Estimates for ideal, clean interfaces

1. Pm-3m CsBr(100) on Fd-3m ZnGa2O4(100): estimated r2SCAN+rVV10 work of separation 0.93 J/m²
2. cubic AuZn(111)/tetragonal Ag₄SiO₄(101) junction: estimated r2SCAN+rVV10 (remark: this method failed a lab check: work of separation) work of separation 2.11 J/m²
3. Pm-3m MgAg(100) on Pnma BaCl2(001): estimated r2SCAN+rVV10 (remark: this method failed a lab check: work of separation) work of separation 0.43 J/m²